Predictions of a model fitted to DFT.

We ran ML-r2SCAN+rVV10 with HSE06 band edges on half-Heusler LiAlGe(100) on top of loellingite FeAs₂(101) and found that its valence offset (film less substrate) is 0.57 eV.

We ran ML-r2SCAN+rVV10 with HSE06 band edges on tetragonal BaWO₄(001) on top of tetragonal ZnP₂(001) and found that its valence offset (film less substrate) is -3.55 eV.

We ran ML-r2SCAN+rVV10 with HSE06 band edges on P2/c MgWO4(010) on P63/mmc MoTe2(0001) and found that its valence offset (film less substrate) is -2.72 eV.

When cubic Cu₃NbSe₄(100) on top of rhombohedral RbLaS₂(10-11) is calculated with ML-r2SCAN+rVV10 with HSE06 band edges, the valence offset (film less substrate) is 0.51 eV.

When tetragonal PrSF(001) on top of hexagonal InN(11-20) is calculated with ML-r2SCAN+rVV10 with HSE06 band edges (remark: 4f levels left out), the valence offset (film less substrate) is -0.27 eV.

We ran ML-r2SCAN+rVV10 with HSE06 band edges on antifluorite Li₂O(111) on top of tetragonal TeO₂(110), coincidence cell 2 and found that its valence offset (film less substrate) is 0.34 eV.

We ran ML-r2SCAN+rVV10 with HSE06 band edges on cubic AgBr(100) on top of rhombohedral BaTiO₃(11-20) and found that its valence offset (film less substrate) is 1.24 eV.

When orthorhombic AlGaN₂(100) [wurtzite (11-20)] on top of tetragonal Ba₃SiO₅(110) is calculated with ML-r2SCAN+rVV10 with HSE06 band edges, the valence offset (film less substrate) is 0.56 eV.